Estimates, from a fitted model

So the ML-estimated Debye temperature θ_D of KTeAs is 110 K.
Note that the room-temperature ML-estimated Debye temperature of Ta0.99Re0.01 is 250 K.
The ML-estimated Debye temperature of FeEu2Sb2 lies near 181 K.
Ti0.974Zr0.102Al0.5174In0.4066 (room temperature) — ML-estimated Debye temperature θ_D: 283 K
We take the ML-estimated Debye temperature of NiIr to be 438 K.
Near room temperature, the ML-estimated Debye temperature θ_D of Na2Fe3As3 is 290 K.
Parameter used for YFeC2 — ML-estimated Debye temperature: 513 K
BaAs has an ML-estimated Debye temperature of 210 K at room temperature.